Estimates, from a fitted model

# ML-estimated phononic thermal conductivity [W m⁻¹ K⁻¹]; ML-estimated volume per atom [Å³ per atom]; ML-estimated enthalpy of formation ΔH_f [eV/atom]; ML-estimated bulk modulus B [GPa]
LuSSi = 10, 19.84, -1.5, 90
Ag2HgGeTe4 = 0.40, 30.8, -0.11, 42
YGa0.8Fe6Sn5.2 = 2.8, 16.84, -0.19, 110
Ti2As4S10.4O2.6 = 1.6, 21.7, -0.76, 17
BaNiSb = 2.7, 27.7, -0.73, 54
SrMgBi2 = 1.4, 31.8, -0.68, 35
Rb2InGaSe4 = 0.9, 30.9, -1.1, 22
Mg2ZrO2 = 11, 12.61, -2.5, 130
Mg3Al0.075Sb1.425Bi0.49Te0.01 = 0.76, 26.3, -0.46, 42
Ca2ZnSb2 = 1.4, 28.0, -0.9, 43
Ba0.92Fe2.8Os1.2Sb12.04 = 1.7, 23.4, -0.21, 100
Cu0.01Bi2S2.75Se0.25 (Pnma) = 0.9, 25.4, -0.31, 38
YPt1.96Al0.04 = 3.3, 18.20, -1.0, 180
Nd3Ag7Te2S6 = 0.71, 23.1, -1.0, 57
FeAgAs2 = 1.8, 17.13, -0.06, 90
Cr1.5Co0.5F5 (C2/c, #15) = 5.8, 12.15, -2.8, 61
Yb0.282Er0.658Ru4Sb12.07 (Im-3, #204) = 1.4, 23.3, -0.33, 100
TaFeSn = 5.9, 18.00, -0.08, 150
SrSnSe3 = 1.0, 27.3, -1.2, 42
Cu0.01Bi0.8La1.2Te2O = 1.2, 27.8, -1.8, 47
Pb0.72Sn0.28S = 0.76, 25.6, -0.50, 44
Sr2YAg5O6 = 1.5, 15.78, -1.7, 90
ZnHf0.25Sn0.75Sb2 = 1.7, 28.0, -0.20, 58
Sr2Cu4Bi3 (P-62m) = 1.2, 23.2, -0.38, 53